Surrogate-model predictions

We ran estimated r2SCAN+rVV10 on Im-3m Fe(110) on Pnma SnSe(100) (remark: this method failed a lab check: work of separation) and found that its interfacial work of separation is 1.9 J/m^2.
We ran estimated r2SCAN+rVV10 on P43212 SiO2(001) on R-3m KLaO2(10-14) and found that its interfacial work of separation is 2.2 J/m^2.
When GaSe(0001) (P63/mmc) with a HoTl(100) overlayer is calculated with estimated r2SCAN+rVV10 (remark: this method failed a lab check: work of separation), the interfacial work of separation is 1.3 J/m^2.
When I41/amd Mo2N(001) on Fm-3m MgSe(100) is calculated with estimated r2SCAN+rVV10 (remark: this method failed a lab check: work of separation), the interfacial work of separation is 1.2 J/m^2.
When TaNi2(110) with a Pt(100) overlayer is calculated with estimated r2SCAN+rVV10, the interfacial work of separation is 5.4 J/m^2.
We ran estimated r2SCAN+rVV10 on Pbam Ca2SnO4(010) on Fd-3m Mg2GeO4(111) and found that its interfacial work of separation is 2.4 J/m^2.
When Sr(001) in contact with LiF(110) is calculated with estimated r2SCAN+rVV10 (remark: this method failed a lab check: a work of adhesion's change between two substrates), the interfacial work of separation is 0.5 J/m^2.
We ran estimated r2SCAN+rVV10 on NbSb2(20-1) with a Co2Si(100) overlayer and found that its interfacial work of separation is 3.4 J/m^2.
We ran estimated r2SCAN+rVV10 on P63/mmc NbSe2(0001) on I-42d CuInSe2(101) (remark: this method failed a lab check: work of separation) and found that its interfacial work of separation is 0.3 J/m^2.
We ran estimated r2SCAN+rVV10 on TaIr3(111) with a Hf(0001) overlayer and found that its interfacial work of separation is 5.4 J/m^2.
We ran estimated r2SCAN+rVV10 on C2/m CuAl(11-2) on Pm-3m CsBr(110) (remark: this method failed a lab check: work of separation) and found that its interfacial work of separation is 0.6 J/m^2.
We ran estimated r2SCAN+rVV10 on I4/mcm Ta2Ni(110) on P3121 Se(10-10) (remark: this method failed a lab check: work of separation) and found that its interfacial work of separation is 4.3 J/m^2.
We ran estimated r2SCAN+rVV10 on Al(111) in contact with CaO(001) (remark: this method failed a lab check: a work of adhesion's change between two substrates) and found that its interfacial work of separation is 0.9 J/m^2.
We ran estimated r2SCAN+rVV10 on Zr3Si(100) with a ScGe(111) overlayer and found that its interfacial work of separation is 2.6 J/m^2.
We ran estimated r2SCAN+rVV10 on SrTl(110) with a Co2MnAl(110) overlayer and found that its interfacial work of separation is 2.3 J/m^2.
We ran estimated r2SCAN+rVV10 on R-3m KErS2(0001) on I-42d CuInSe2(110) and found that its interfacial work of separation is 0.3 J/m^2.